Output of a DFT surrogate.

Calculations on a-In0.53Zn0.37Zr0.1Ox with ML-r2SCAN+rVV10 (remark: a learned potential made the glass) yield a Young's modulus of 106 GPa.
Calculations on LuAg8Zn16Al7O32 [I-42m] with ML-HSE06 yield an estimated band gap of 1.89 eV.
With ML-r2SCAN, we obtain for Fe0.78Si0.12B0.1 metallic glass (remark: a learned potential made the glass) a density of 7.10 g/cm³.
Calculations on BaNaSrReO6 [P-3m1] with ML-r2SCAN yield a bulk modulus of 91 GPa.
With ML-r2SCAN, we obtain for YZr5C6 [C2/m] a plasma frequency of 4.34 eV.
With ML-r2SCAN, we obtain for Ta12InSi3 [Pmmm] a bulk modulus of 204 GPa.
With ML-r2SCAN, we obtain for AgHgTeF [Pmma] (remark: without LO-TO splitting) a highest zone-center phonon of 265 cm⁻¹.
With ML-r2SCAN+rVV10 with HSE06 band edges, we obtain for a W5Si3(100)/InGaO3(0001) Schottky contact (remark: this method failed a lab check) an electron barrier of -0.16 eV.
Calculations on BaBe2As2 (112) [I4/mcm] with ML-r2SCAN+rVV10 yield a surface energy of 0.69 J/m².
Calculations on amorphous silicon calcium oxynitride (Si0.6Ca0.4O0.64N0.64) with ML-r2SCAN with HSE06's shift (remark: a learned potential made the glass; this method failed a lab check) yield an estimated Tauc gap of 4.86 eV.
Calculations on a Pb(100)/tetragonal GeO2(100) Schottky contact, fit 2 with ML-r2SCAN+rVV10 with HSE06 band edges (remark: this method failed a lab check) yield an electron barrier of -0.20 eV.
Calculations on RbK6O2 (130) [Ibam] with ML-r2SCAN+rVV10 yield a surface energy of 0.13 J/m².
With ML-HSE06 on a learned potential's paths, we obtain for vacancy-mediated Ta self-diffusion in YTa7O19 [P-6c2] (ion charge: 2, path: the easiest) a migration barrier of 2.65 eV.
Calculations on CuHgSeI [Pna21] with ML-r2SCAN+rVV10 yield a formation energy of -0.23 eV per atom.
With ML-r2SCAN, we obtain for MoTi6C3N [C2] an estimated band gap of 0.00 eV.
With ML-r2SCAN, we obtain for NaAcBiTeNO5 [Cmcm] (remark: without LO-TO splitting) a highest zone-center phonon of 972 cm⁻¹.